{"formula": "Ta2HfSb", "sg": "Pbam", "xc": "ML-r²SCAN", "remark": "probably metallic, and in good metals electrons carry most of the heat", "minimum lattice thermal conductivity [W/(m K)]": 0.62}
{"formula": "TlHTiO2", "sg": "P-3m1", "xc": "ML-r²SCAN", "minimum lattice thermal conductivity [W/(m K)]": 0.81}
{"formula": "TiNi5Al4", "sg": "P4/mmm", "xc": "ML-r²SCAN", "remark": "probably metallic, and in good metals electrons carry most of the heat", "minimum lattice thermal conductivity [W/(m K)]": 1.4}
{"formula": "ordered GaSi0.25Ge0.75AuCl", "sg": "R-3m", "xc": "ML-r²SCAN", "minimum lattice thermal conductivity [W/(m K)]": 0.42}
{"formula": "Cr2ScYSi2Ge", "sg": "Cm", "xc": "ML-r²SCAN", "remark": "probably metallic, and in good metals electrons carry most of the heat", "minimum lattice thermal conductivity [W/(m K)]": 1.1}
{"formula": "Ru3Pd2Sn4Ti2Mg3", "sg": "Pmm2", "xc": "ML-r²SCAN", "remark": "probably metallic, and in good metals electrons carry most of the heat", "minimum lattice thermal conductivity [W/(m K)]": 0.9}
{"formula": "ZrIr3Al2", "sg": "P4/mmm", "xc": "ML-r²SCAN", "remark": "probably metallic, and in good metals electrons carry most of the heat", "minimum lattice thermal conductivity [W/(m K)]": 1.0}
{"formula": "VFe2CaF6", "sg": "Fm-3m", "xc": "ML-r2SCAN+U", "minimum lattice thermal conductivity [W/(m K)]": 1.1}
{"formula": "Zn2AlO5B", "sg": "Pbam", "xc": "ML-r²SCAN", "minimum lattice thermal conductivity [W/(m K)]": 1.9}
{"formula": "Ti2Mo2Mn", "sg": "Pmn21", "xc": "ML-r²SCAN", "remark": "probably metallic, and in good metals electrons carry most of the heat", "minimum lattice thermal conductivity [W/(m K)]": 1.0}
{"formula": "SnAuSc2", "sg": "P4/mmm", "xc": "ML-r²SCAN", "remark": "probably metallic, and in good metals electrons carry most of the heat", "minimum lattice thermal conductivity [W/(m K)]": 0.64}
{"formula": "Ni5AlBaTe5Se", "sg": "P4/mmm", "xc": "ML-r²SCAN", "remark": "probably metallic, and in good metals electrons carry most of the heat", "minimum lattice thermal conductivity [W/(m K)]": 0.54}